Learned estimates of DFT results for real and hypothetical materials.

tetragonal CaHfN2 (space group P4/nmm, #129), hafnium vacancy by ML-r2SCAN with HSE06 band edges (remark: further charges may be stable) => transition level above valence band (+1/0) 0.94 eV
monoclinic Bi2Si2O7 (space group C2/m, #12), aluminum interstitial by an ML model of the study of a defect (r2SCAN, against HSE06's band edges, with one trapped carrier's self-interaction removed) (remark: further charges may be stable) => defect's formation energy in mid-gap, under the growth that favours it 1.81 eV
monoclinic Pd6Sb2Se (space group C2/m, #12) by ML-HSE06 => estimated band gap 0.00 eV
trigonal Tm3PtAg2 (space group P-3m1, #164) by ML-r2SCAN+rVV10 => shear modulus 35.6 GPa
P2/c NiWO4(120) on Fm-3m MgSe(100) by ML-r2SCAN+rVV10 (remark: this method failed a lab check) => work of separation 0.67 J/m²
non-crystalline Si0.52Ca0.48O0.481N0.693 by ML-r2SCAN with HSE06's shift (remark: a learned potential made the glass; this method failed a lab check) => estimated Tauc gap 4.39 eV
rhombohedral Sr8Ru (space group R3m, #160), (0001) face by ML-r2SCAN => surface energy 0.31 J/m²
In2Ga4PO11 (space group Cc), (22-1) surface, from the bulk band edges by ML-r2SCAN => ionization energy 5.65 eV